These notes report only estimates from a machine-learned model of what the named methods would give, not calculations or measurements. Some random noise has been added.

We consider the defect in Si made by adding a single vanadium interstitial to a vacancy with four Te on neighbouring lattice sites, for which the ML-predicted HSE06 trapping energy (energy released when the neutral cluster binds one more neutral interstitial) is 0.4 eV.
[ML-predicted HSE06] The binding energy for a complex of Zr at an interstitial site and a single Se atom replacing N at nearest-neighbour separation in bulk hexagonal BN (remark: all defects neutral) is 0.93 eV.
With ML-predicted r2SCAN, the solute segregation energy (energy with the dopant at its preferred interface site less that with it in the semiconductor) for the amorphous Dy2O3/SiGe(001) heterointerface hosting a single Mo interstitial (remark: an idealized interface; a learned potential made the glass) is -0.67 eV.
For a single Li interstitial at an interface site in the amorphous Hf0.7Ga0.3O1.85/SiGe3(001) stack (remark: an idealized interface; a learned potential made the glass), ML-predicted r2SCAN gives the segregation energy per dopant atom as about -2.0 eV.
ML-predicted HSE06 | the Ca-on-Zn substitution with a vacancy left by a missing Zn atom as its nearest neighbour in crystalline InGaZnO4, with Ga and Zn ordered in rows | binding energy (neutral pair relative to its separate neutral parts, positive if bound) | -0.29 eV
Based on ML-predicted HSE06, the pairwise binding energy for the Pd_Si substitutional defect and an extra Fe atom between lattice sites in adjacent positions in the HfSiO4 (I41/amd) lattice (remark: all defects neutral) is estimated at about 6.45 eV.
